Surrogate-model predictions

ML-predicted r2SCAN+rVV10 gives P63mc MoN(10-10) on Cmme Pb2OClF(010) (remark: this method failed a lab check: work of separation) a work of separation of 1.07 J/m².

ML-predicted r2SCAN+rVV10 gives the Ru (0001)/ThRh3 (110) interface a work of separation of 4.43 J/m².

ML-predicted r2SCAN+rVV10 predicts that P-6m2 WC(10-11) on I4/mcm Fe2B(101) has a work of separation of 4.15 J/m².

ML-predicted r2SCAN+rVV10 gives the NiSi2 (111)/Ti3InN (111) interface a work of separation of 3.14 J/m².

ML-predicted r2SCAN+rVV10 gives the V (110)/TaS2 (0001) interface a work of separation of 3.17 J/m².

ML-predicted r2SCAN+rVV10 predicts that the Ti8Se3 (001)/ZnSe (110) interface (remark: this method failed a lab check: work of separation) has a work of separation of 1.56 J/m².

ML-predicted r2SCAN+rVV10 predicts that P63mc ZnO(0001)A on I4/mmm Bi2O2Se(112) has a work of separation of 1.45 J/m².

ML-predicted r2SCAN+rVV10 gives the V3Sb (111)/Si (111) interface (remark: this method failed a lab check: work of separation) a work of separation of 4.1 J/m².

ML-predicted r2SCAN+rVV10 gives Cmcm YGe(010) on Ibam Ba2ZnBi2(110) (remark: this method failed a lab check: work of separation) a work of separation of 0.77 J/m².

ML-predicted r2SCAN+rVV10 predicts that the Pd2Si (11-21)/Pd2Ge (11-21) interface has a work of separation of 3.13 J/m².

ML-predicted r2SCAN+rVV10 gives the ZrTe2 (0001)/A15 W (111) interface a work of separation of 2.23 J/m².

ML-predicted r2SCAN+rVV10 gives the BaNb4O6 (100)/ThTe (110) interface a work of separation of 2.2 J/m².